Q: What does ML-DFT-r2SCAN give for the (1 -1 1) surface plane of silver tungsten oxide (Ag4WO5) [P-1]?
A: The VBM depth below vacuum is 5.7 eV.

Task: estimate the ML-DFT-r2SCAN result for the (1 1 0) surface plane of Zr3TeSe8 [Imm2].
Answer: VBM depth below vacuum 5.6 eV

Task: estimate the ML-DFT-r2SCAN result for the (12-31) surface plane of Er(OH)3 (erbium trihydroxide) [P63/m] (remark: 4f levels left out).
Answer: VBM depth below vacuum 5.9 eV

Q: What does ML-r²SCAN+U give for the (0 1 0) surface plane of lithium iron tin oxide (LiFeSnO4) [Pmc21]?
A: The VBM depth below vacuum is 6.5 eV.

Q: What does ML-r²SCAN+rVV10 give for the (10-12) surface plane of potassium indium vanadium oxide (K3InV2O8) [P-3m1]?
A: The VBM depth below vacuum is 6.0 eV.

Task: estimate the ML-DFT-r2SCAN result for the (0 1 1) surface plane of AuGd(CO3)F2 [Fddd].
Answer: VBM depth below vacuum 6.2 eV

Q: What does ML-r²SCAN+rVV10 give for the (101) surface of SrBiO2Cl [I4mm]?
A: The VBM depth below vacuum is 5.4 eV.

Task: estimate the ML-r²SCAN+U result for the (1 1 0) surface plane of CsWH2F8 [P-1].
Answer: VBM depth below vacuum 6.3 eV

Task: estimate the ML-r²SCAN+rVV10 result for the (1 1 4) surface plane of thallium zinc tin sulfide (Tl2ZnSnS4) [I-42m].
Answer: VBM depth below vacuum 5.4 eV

Task: estimate the ML-DFT-r2SCAN result for the (0 0 1) surface plane of Rb7LiTiNb7S48 [P-1].
Answer: VBM depth below vacuum 4.4 eV

Task: estimate the ML-r²SCAN+rVV10 result for the (10-10) surface plane of Nd3KGeSe7 [P63] (remark: 4f levels left out).
Answer: VBM depth below vacuum 4.8 eV

Task: estimate the ML-DFT-r2SCAN result for the (1 1 0) surface plane of Ba2Na3SrFe3F18 [P222].
Answer: VBM depth below vacuum 6.5 eV

Task: estimate the ML-DFT-r2SCAN result for the (0 0 1) surface plane of Mn8V8Si7GeO32 [Pnma].
Answer: VBM depth below vacuum 4.0 eV

Task: estimate the ML-DFT-r2SCAN result for the (-1 1 4) surface plane of nickel scandium oxide (Ni11Sc2O14) [P-1].
Answer: VBM depth below vacuum 4.6 eV

Task: estimate the ML-DFT-r2SCAN result for the (120) surface of InGaSb2 [Pna21].
Answer: VBM depth below vacuum 4.7 eV

Task: estimate the ML-r²SCAN+rVV10 result for the (10-11) surface plane of BaTi(PO4)2 [P-3m1].
Answer: VBM depth below vacuum 7.1 eV

Q: What does ML-r²SCAN+rVV10 give for the (0 1 0) surface plane of InAlPo3 [Cc]?
A: The VBM depth below vacuum is 4.9 eV.

Q: What does ML-r²SCAN+rVV10 give for the (0001) surface plane of Ga2O3 (gallia) [R-3c]?
A: The VBM depth below vacuum is 7.0 eV.

Task: estimate the ML-DFT-r2SCAN result for the (1 0 1) surface plane of NiCr2O4 (nickel(II) chromite) [P43212].
Answer: VBM depth below vacuum 4.4 eV

Task: estimate the ML-r²SCAN+U result for the (1 0 -1) surface plane of Sc2Cr4SbAs3O18 [P2/m].
Answer: VBM depth below vacuum 5.8 eV

Q: What does ML-r²SCAN+rVV10 give for the (201) surface of YBi2O4Cl [P4/mmm]?
A: The VBM depth below vacuum is 5.9 eV.

Q: What does ML-DFT-r2SCAN give for the (10-10) surface of LiLa3SiS7 [P63]?
A: The VBM depth below vacuum is 5.4 eV.

Q: What does ML-DFT-r2SCAN give for the (0 1 0) surface plane of samarium dysprosium aluminum oxide (SmDyAl2O6) [Pmn21] (remark: 4f levels left out)?
A: The VBM depth below vacuum is 6.4 eV.

Task: estimate the ML-r²SCAN+rVV10 result for the (1 -1 0) surface plane of C19H14NOPS [P-1].
Answer: VBM depth below vacuum 5.3 eV

Task: estimate the ML-r²SCAN+rVV10 result for the (2 0 3) surface plane of Na2BiSbSe4 [P2/m].
Answer: VBM depth below vacuum 4.8 eV

Q: What does ML-DFT-r2SCAN give for the (1 0 2) surface plane of Zn2MgSiS4 [I-42m]?
A: The VBM depth below vacuum is 5.4 eV.

Q: What does ML-DFT-r2SCAN give for the (1 0 0) surface plane of Th2Ge2Se3S3 [Cmcm]?
A: The VBM depth below vacuum is 5.4 eV.

Task: estimate the ML-DFT-r2SCAN result for the (0 1 1) surface plane of GaH(OH) [Pnma].
Answer: VBM depth below vacuum 6.0 eV

Q: What does ML-DFT-r2SCAN give for the (1 0 -1) surface plane of Ba2Zn(SbO4)2 [P21]?
A: The VBM depth below vacuum is 5.5 eV.

Q: What does ML-DFT-r2SCAN give for the (1 -1 0) surface plane of ruthenium zirconium titanium oxide (RuZr2TiO8) [P-1]?
A: The VBM depth below vacuum is 5.9 eV.

Q: What does ML-r²SCAN+D4 give for the (0 0 1) surface plane of LiZnGeO3(OH) [P21]?
A: The VBM depth below vacuum is 7.0 eV.

Q: What does ML-r²SCAN+rVV10 give for the (1 1 0) surface plane of AgInGeSe4 [I-4]?
A: The VBM depth below vacuum is 5.9 eV.